Machine-learning estimates, not calculations

ML-r2SCAN+rVV10 predicts that P-6m2 ZrTe(11-20) on Cmc21 K2Se3(110) (remark: this method failed a lab check: work of separation) has a work of separation of 1.49 J/m².
ML-r2SCAN+rVV10 predicts that Pmc21 AlGaN2(100) [wurtzite (11-20)] on R-3c Fe2O3(01-12) has a work of separation of 3.49 J/m².
ML-r2SCAN+rVV10 predicts that I4/mmm TiAl3(112) on P42/n Nb3Si(100) has a work of separation of 3.67 J/m².
ML-r2SCAN+rVV10 predicts that cubic TiTc(100) on top of cubic CuAu3(100) has a work of separation of 3.65 J/m².
ML-r2SCAN+rVV10 predicts that orthorhombic PdF4(110) on top of orthorhombic SrZnO2(001) has a work of separation of 2.25 J/m².
ML-r2SCAN+rVV10 predicts that cubic Ni(100) on top of tetragonal ZnF2(100) (remark: this method failed a lab check: work of separation) has a work of separation of 1.02 J/m².
ML-r2SCAN+rVV10 predicts that tetragonal TiAl3(001) on top of cubic Si(100) (remark: this method failed a lab check: work of separation) has a work of separation of 3.77 J/m².
ML-r2SCAN+rVV10 predicts that hexagonal MoP(10-10) on top of tetragonal LaOCl(001) (remark: this method failed a lab check: work of separation) has a work of separation of 0.29 J/m².
ML-r2SCAN+rVV10 predicts that tetragonal AgAlTe2(103) on top of orthorhombic BaPdS2(110) has a work of separation of 0.48 J/m².
ML-r2SCAN+rVV10 predicts that orthorhombic GdScO3(100) on top of cubic Rb2Se(110) has a work of separation of 0.85 J/m².
ML-r2SCAN+rVV10 gives Pm-3m HfIr3(100) on Pnma Ir2Si(001) a work of separation of 4.97 J/m².
ML-r2SCAN+rVV10 predicts that a Ce(111)/LaInO3(001) stack (remark: this method failed a lab check: a work of adhesion's change between two substrates) has a work of separation of 3.29 J/m².
ML-r2SCAN+rVV10 gives Ba(110) on VSi2(0001) (C40 structure) (remark: this method has passed no lab check, and failed one on pairs that react) a work of separation of 1.82 J/m².
ML-r2SCAN+rVV10 predicts that cubic Ti3AlN(110) on top of cubic YPt3(111) has a work of separation of 4.2 J/m².
ML-r2SCAN+rVV10 predicts that cubic Co(110) on top of cubic SrF2(110) (remark: this method failed a lab check: work of separation) has a work of separation of 0.54 J/m².
ML-r2SCAN+rVV10 gives cubic Li3Sb(111) on top of monoclinic Ga4GeO8(20-1) a work of separation of 1.05 J/m².
ML-r2SCAN+rVV10 predicts that P4/mmm BaNb4O6(100) on Fm-3m RbI(100) (remark: this method failed a lab check: work of separation) has a work of separation of 0.44 J/m².
ML-r2SCAN+rVV10 predicts that F-43m TiPtSn(100) on I4/mmm Sr2ZnN2(001) has a work of separation of 1.24 J/m².
ML-r2SCAN+rVV10 predicts that hexagonal Ti(0001) on top of cubic YNi2(110) has a work of separation of 4.31 J/m².
ML-r2SCAN+rVV10 predicts that orthorhombic PdGe(101) on top of W(110) [Im-3m] has a work of separation of 3.82 J/m².
ML-r2SCAN+rVV10 predicts that I4/mmm SrO2(001) on F-43m ZnS(100) has a work of separation of 0.48 J/m².
ML-r2SCAN+rVV10 gives orthorhombic ZrPtGe(100) on top of tetragonal ZnGeAs2(100) (remark: this method failed a lab check: work of separation) a work of separation of 2.86 J/m².
ML-r2SCAN+rVV10 predicts that a W(110)/CaTiO3(001) stack (remark: this method failed a lab check: a work of adhesion's change between two substrates) has a work of separation of 1.9 J/m².
ML-r2SCAN+rVV10 gives Cmcm NbB(010) on P-3m1 CaZn2As2(10-11) (remark: this method failed a lab check: work of separation) a work of separation of 2.07 J/m².